Neural-network predictions for possibly hypothetical materials

ML-r²SCAN run on orthorhombic Pd₃Ni₄Mg₃Ho₂La₂ (Cmmm) finished: bulk modulus K = 81 GPa
ML-r²SCAN run on interface between largely disordered Au₃Lu and amorphous HfO₂, with 7 O/nm² at the interface (remark: a learned potential made the glass; this method failed a lab check) finished: eWF = 4.97 eV
ML-r²SCAN run on LiLa2O2(AsO4) (P-4) finished: electronic part of the relative permittivity (ε_el) = 3.70
ML-r2SCAN+rVV10 with HSE06 band edges run on HfS3 (Cmcm), N on S's site (remark: further charges may be stable) finished: (0/-) CTL above the VBM = 1.04 eV
ML-HSE06+SOC run on InAs/In0.5Al0.125Ga0.375As0.125Sb0.875 on InAs0.9375Sb0.0625(110) (remark: this method failed a lab check) finished: VBO (first layer relative to the second layer) = -0.66 eV
ML-r2SCAN with HSE06 band edges run on AlGaN₂(000-1) with a Ti₃Sb overlayer (remark: this method failed a lab check) finished: φ_Bn = 1.13 eV
ML-r2SCAN and r2SCAN+rVV10 run on rhombohedral ordered Ga₀.₅Al₀.₅Sb (R3m) finished: static ε_r = 13.7
ML-HSE06 run on amorphous 84.8SiO₂·8.7Al₂O₃·6.5TiO₂ (remark: a learned potential made the glass) finished: predicted band gap including tail states = 4.87 eV
ML-r2SCAN+rVV10 run on a-Hf₁₃Se₅₈S₂₉ (remark: a learned potential made the glass) finished: elastic modulus = 17.3 GPa
ML-r2SCAN+rVV10 run on Fm-3m TiN(100) on I-42m Cu2ZnGeS4(001) (remark: this method failed a lab check) finished: interface separation energy = 1.01 J m⁻²
ML-HSE06 run on PbZn6Pd7F42 (R-3), (10-11) surface, from the bulk band edges finished: ionisation energy = 10.52 eV
ML-r²SCAN run on trigonal SnHf₂Rb₄C₂O₁₂ (P-3m1) finished: predicted bandgap = 3.39 eV